Q: What does ML-HSE06 with spin–orbit coupling give for GaN/InxAl1−xN (x = 0.1875), (0001) orientation, at the in-plane lattice constant of Mg0.0625Zn0.9375O (remark: this method failed a lab check)?
A: The electron barrier from the first layer into the second is 0.39 eV.

Q: What does ML-HSE06 with spin–orbit coupling give for In0.4375Ga0.5625As0.75P0.25/Hg0.125Cd0.8125Mg0.0625S0.9375Se0.0625, (001) orientation, at the in-plane lattice constant of InP (remark: this method failed a lab check)?
A: The electron barrier from the first layer into the second is -0.13 eV.

Task: estimate the ML-HSE06 with spin–orbit coupling result for AlP/AlAs1−xPx (x = 0.75), (001) orientation, at the in-plane lattice constant of GaAs (remark: this method failed a lab check).
Answer: electron barrier from the first layer into the second 0.09 eV

Task: estimate the ML-HSE06 with spin–orbit coupling result for In0.6875Al0.0625Ga0.25As/InxAl1−xP (x = 0.875), (001) orientation, at the in-plane lattice constant of GaAs (remark: this method failed a lab check).
Answer: electron barrier from the first layer into the second 0.47 eV